Surrogate-model predictions for materials that may not exist (not calculations).

## Au1 Fe2 In2 (No. 127)
ML-r2SCAN meta-GGA results
unscreened plasma frequency: 3.83 eV

## Y2Ni6In (P-3m1)
ML-r2SCAN meta-GGA results
unscreened plasma frequency: 3.21 eV

## Ni3Ag5 (Cmmm)
ML-r2SCAN meta-GGA results
unscreened plasma frequency: 5.18 eV

## Y2Zn2Tc2BRh2 (C2/m)
ML-r2SCAN meta-GGA results
unscreened plasma frequency: 3.13 eV

## Co1 Fe1 Hf2 (No. 123)
ML-r2SCAN meta-GGA results
unscreened plasma frequency: 4.51 eV

## As1 Pt5 Zn1 (No. 58)
ML-r2SCAN meta-GGA results
unscreened plasma frequency: 3.69 eV

## Ba1 Rh2 (No. 194)
ML-r2SCAN meta-GGA results
unscreened plasma frequency: 3.61 eV

## Cu2 Fe31 La2 (No. 10)
ML-r2SCAN meta-GGA results
unscreened plasma frequency: 3.20 eV

## Ba2 Ga3 In4 Pd1 (No. 115)
ML-r2SCAN meta-GGA results
unscreened plasma frequency: 3.99 eV

## MgPt2Co2 (C2/m)
ML-r2SCAN meta-GGA results
unscreened plasma frequency: 5.16 eV

## Ba1 In2 Ni5 (No. 71)
ML-r2SCAN meta-GGA results
unscreened plasma frequency: 3.39 eV

## Hf3MgSc3N8 (Pm)
ML-r²SCAN+rVV10 results
unscreened plasma frequency: 2.40 eV